# Machine-learning estimates for materials that may not exist (not simulated directly)

MnNbN [P4/nmm] by ML-PBEsol → predicted electronic band gap 0.00 eV
a-S-Si-Te (11 at.% Si and 7 at.% Te, balance S) by ML-r²SCAN+D3 (remark: a learned potential made the glass) → ΔE_form -0.15 eV per atom
Sr11Y3Er4Sb3Se17 [No. 217] by ML-HSE06 (remark: 4f levels left out) → predicted electronic band gap 1.56 eV
HgAl4As4Se [Imm2], (100) surface by ML-r²SCAN+rVV10 → surface energy σ 0.81 J/m^2
ordered Ba1.5Ca0.5Sn [No. 72], T = 300 K by ML-r²SCAN → lattice thermal conductivity without isotope scattering 0.91 W/m·K
ZrGe2O6 [C2/c] by ML-r²SCAN → ε_s 9.5
IrTl on amorphous HfSiO4 by ML-r²SCAN (remark: a learned potential made the glass; this method failed a lab check) → gate electrode EWF 4.16 eV
NaNdNbCu3TeS5 [No. 2] by ML-r²SCAN → hole effective mass 1.26 m_e
SnTiO3 [No. 60] by ML-r²SCAN+U → ΔH_f -2.54 eV per atom
RbTlGa2Cl8 [R-3] by ML-r²SCAN+rVV10 → predicted electronic band gap 4.94 eV
GaAsSb (Sb fraction 0.8125)/CdTe heterojunction (substrate: InAs0.8125Sb0.1875(001)) by ML-HSE06 + spin-orbit coupling (remark: this method failed a lab check) → ΔE_c (CdTe relative to GaAs0.1875Sb0.8125) 0.39 eV
rhombohedral NaLuS2(10-14)/orthorhombic YScO3(001), fit 2 by ML-r²SCAN+rVV10 (remark: this method failed a lab check) → work of separation W_sep 1.06 J/m^2